Source of all values: a machine-learned model estimating the named method's output, not calculations or measurements. Some random noise has been added.

Modelling Cr(110) on baddeleyite-type HfO2(111) with 2.1 C atoms per square nanometre trapped beneath the film (remark: this method failed a lab check: a work of adhesion's change between two substrates) with surrogate r2SCAN+rVV10, one finds that the impurity-modified work of separation is 1.77 J/m^2.
With exchange and correlation described by surrogate HSE06, the binding energy for neutral pair from neutral constituents (> 0 is attractive) for the complex formed by an O interstitial and a missing Sr atom in antiferrodistortive SrTiO3 is about 0.7 eV.
For Cu(111) on B-terminated NbB2(0001) with C at 6.7 atoms per nm² trapped beneath the film (remark: this method has passed no lab check, and failed one on pairs that react), surrogate r2SCAN+rVV10 gives the relaxed work of adhesion as 1.98 J/m^2.
For the binding energy of the complex for neutral defects (isolated defects minus complex) for Y on Si's site next to interstitial Ni in diamond cubic Si (Fd-3m), the surrogate HSE06 value is 1.5 eV.
The predicted interstitial trapping energy (energy before capture minus energy after, neutral charge states throughout) for diamond-cubic Ge (Fd-3m) containing one Pd atom in an interstitial position attached to the Te2V cluster, using surrogate HSE06, is about 1.90 eV.
Density functional theory with surrogate r2SCAN+rVV10 puts the relaxed work of separation (impurity left on the energetically preferred surface) for W-terminated WC(0001) coated with Os(0001), with 0.85 ML of F at the boundary (remark: this method has passed no lab check, and failed one on pairs that react) at 0.67 J/m^2.
At the surrogate r2SCAN+rVV10 level, the relaxed film-substrate work of separation for Bi(0001) on YB6(111) with 6.1 H atoms per square nanometre where the two meet (remark: this method has passed no lab check, and failed one on pairs that react) is 0.5 J/m^2.
With surrogate HSE06, the binding energy Eb (> 0 is attractive) for neutral pair from neutral constituents for a Bi-for-Ga substitution next to an Ag-for-Ga substitution (Bi_Ga–Ag_Ga) in CuAu-I ordered In0.5Ga0.5As (P-4m2, #115, an ordered alloy) is 0.9 eV.
For an interstitial Al atom added to a vacant site bordered by two N in substitutional positions in diamond cubic Si (Fd-3m), surrogate HSE06 gives the interstitial detachment energy (cost of moving the added interstitial far from the cluster, all species neutral) as 4.0 eV.
Our surrogate r2SCAN estimate of the interface segregation energy for TiO2 on Si(001) with one B atom in place of a host Si atom at the interface (remark: an idealized interface; a learned potential made the glass) is -0.5 eV.
For C substituting for Si at the NiGe/SiGe(001) interface (remark: an idealized interface), the segregation energy expected from surrogate r2SCAN is about 0.0 eV.
The segregation energy (best interface site versus semiconductor bulk, negative values favour pile-up) for the VGe2 (CrSi2 type)/Si(001) interface with Be substituting for Si (remark: an idealized interface), according to surrogate r2SCAN, is -2.36 eV.
